# Approximate values from a learned model for known or invented materials (not first-principles results)

amorphous tantalum-silicon-hydrogen (64 at.% Ta, 23 at.% Si and 13 at.% H, density 2.117 g/cm³)
functional: ML-r2SCAN+rVV10
remark: a learned potential made the glass
Young's modulus: 190 GPa

Ba2B4I13 in P21/c, B vacancy, in the growth that favours it most
functional: ML-r2SCAN with HSE06 band edges
remark: further charges may be stable
formation energy with Fermi level in mid gap: 1.07 eV

monoclinic AlRhZrO5 in Pc, monoclinic
functional: ML-r2SCAN meta-GGA
static permittivity: 16.0

tetragonal BeCN2 in I-42d, tetragonal, copper substituting for beryllium (CuBe)
functional: ML-DD-RSH-CAM
remark: further charges may be stable
transition level above valence band (0/-1): 3.38 eV

orthorhombic CaFe2Si in Pnma, orthorhombic
functional: ML-r2SCAN, from the Fermi surface
mean plasma frequency: 2.28 eV

tetragonal Ba2Li6CaGe3Te4Se8 in I-4, tetragonal, (110) face
functional: an ML model of the study of adsorption in HSE06+D4 (starting from r2SCAN's structures)
adsorption energy of H by HSE06+D4: 0.55 eV

amorphous germanium-arsenic-selenium (29 at.% Ge, 44 at.% As and 27 at.% Se)
functional: ML-r2SCAN with HSE06's shift
remark: a learned potential made the glass; this method failed a lab check
predicted Tauc gap: 0.85 eV

orthorhombic TiNbPd2 in Pmmm, orthorhombic
functional: ML-r2SCAN meta-GGA
energy of formation: -0.42 eV per atom

orthorhombic RhSnSb2 in Pmc21, orthorhombic
functional: ML-r2SCAN+rVV10
predicted band gap: 0.00 eV

monoclinic Ag2CdSiSe3S in Cm, monoclinic, nitrogen substituting for selenium (NSe)
functional: an ML model of the study of a defect (r2SCAN+rVV10, against HSE06's band edges)
remark: further charges may be stable
defect's formation energy in mid-gap, under the growth that favours it: 2.71 eV

orthorhombic La10Y8Ni3Ge20 in Pmm2, orthorhombic
functional: ML-r2SCAN meta-GGA
shear modulus: 45.8 GPa

monoclinic zinc metatitanate (ZnTiO3) in P21/c, monoclinic, (11-3) face
functional: ML-r2SCAN meta-GGA
ionization potential: 7.16 eV

orthorhombic Rb2Hg3Te4 in Pbcn, orthorhombic, neutral tellurium vacancy (VTe), Te-rich
functional: ML-r2SCAN+rVV10
defect formation energy: 1.25 eV

monoclinic Zn2MnSiO4(OH)2 in P21/c, monoclinic, H and Si on each other's sites, charge: 0
functional: ML-r2SCAN meta-GGA
energy to exchange two nearby atoms: 3.25 eV

MgAl2O4(111) with a Be(0001) overlayer
functional: ML-r2SCAN+rVV10 with HSE06 band edges
remark: this method failed a lab check
electron barrier: 3.68 eV

GaAs1−xPx (x = 0.25)/Al0.625Ga0.375As0.8125P0.1875 on GaAs(001)
functional: ML-HSE06+SOC
remark: this method failed a lab check
electron barrier from the first layer into the second: 0.06 eV

TeO2(100) with a Rh(001) overlayer
functional: ML-r2SCAN+rVV10
remark: this method failed a lab check
work of separation: 1.36 J/m²

monoclinic ordered Li4Hf0.5Ti0.5O4 in Pm, monoclinic, Ti and Li on each other's sites, charge: 0
functional: ML-r2SCAN meta-GGA
energy to exchange two nearby atoms: 1.82 eV

Rh(111) on LaInO3(010) (orthorhombic perovskite structure)
functional: ML-r2SCAN+rVV10 with HSE06 band edges
electron barrier: 2.19 eV

orthorhombic Cu2CaSiSe4 in Pmn21, orthorhombic, phosphorus substituting for silicon (PSi)
functional: ML-r2SCAN with HSE06 band edges
remark: further charges may be stable
transition level above valence band (+1/0): 1.17 eV

Nd2Ti2O5S2 in I4/mmm, S on O's site, in the growth that favours it most
functional: ML-r2SCAN with HSE06 band edges
remark: further charges may be stable
formation energy with Fermi level in mid gap: 1.26 eV

InxGa1−xAs (x = 0.125)/AlxGa1−xAs (x = 0.9375) on GaAs(110)
functional: ML-HSE06+SOC
remark: this method failed a lab check
hole barrier from the first layer into the second: 0.61 eV

monoclinic Ca5Pt2 in C2/c, monoclinic
functional: ML-r2SCAN meta-GGA
plasma frequency: 2.53 eV

Au6MgN8 in P1
functional: ML-r2SCAN meta-GGA
shear modulus: 15.6 GPa